Ga$_{2}$Ni$_{5}$Ca(001) surface (space group Immm, #71) by ML-r²SCAN → work function 3.17 eV
non-crystalline Si$_{0.88}$Al$_{0.12}$O$_{0.58}$N$_{0.91}$ by ML-r2SCAN+rVV10 (remark: a learned potential made the glass) → E 191 GPa
Hf3Pt on amorphous HfSiO4 by ML-r²SCAN (remark: a learned potential made the glass) → work of separation W$_{sep}$ without relaxation 2.88 J/m²
GeSeS (space group P$\bar{1}$, #2), Ge-on-S antisite defect (Ge$_{\mathrm{S}}$) by ML-DD-RSH-CAM (remark: further charges may be stable) → (0/1-) charge transition level above the VBM 2.25 eV
film of PtIn$_{2}$(111) (Fm$\bar{3}$m) on Ag$_{2}$SO$_{4}$(001) (Fddd) by ML-r2SCAN+rVV10 (remark: this method failed a lab check) → W$_{sep}$ 1.03 J/m²
In0.375Al0.625P0.9375Sb0.0625/Zn0.8125Mg0.1875S0.875Te0.125 on GaAs(110) by ML-HSE06 + SOC (remark: this method failed a lab check) → ΔE$_{c}$ (second layer relative to the first layer) -0.05 eV
Ag2BeGeS4 (space group I-4), Ag vacancy by ML-r2SCAN with HSE06 band edges (remark: further charges may be stable) → (0/1-) charge transition level above the VBM 0.16 eV
FeNiO5 (space group C2/m) by ML-r2SCAN+U+rVV10 → mean linear CTE at 300 K 12.4 10⁻⁶/K
film of LaTaO$_{4}$(100) (P2$_{1}$/c) on VFeSb(110) (F$\bar{4}$3m) by ML-r2SCAN+rVV10 (remark: this method failed a lab check) → W$_{sep}$ 1.30 J/m²
film of RbCl(100) (Fm$\bar{3}$m) on SiS$_{2}$(110) (Ibam), fit 2 by ML-r2SCAN+rVV10 with HSE06 band edges → ΔE$_{v}$ (film relative to the substrate) -0.20 eV
ordered K$_{0.5}$Rb$_{0.5}$YPdO$_{4}$ (space group P2/m, #10) by ML-r2SCAN+U → hole mass 2.84 mₑ
Y$_{5}$Ga$_{4}$Te$_{3}$Pd$_{6}$Se$_{2}$ (space group P4/mmm, #123) by ML-HSE → predicted band gap E$_{g}$ 0.00 eV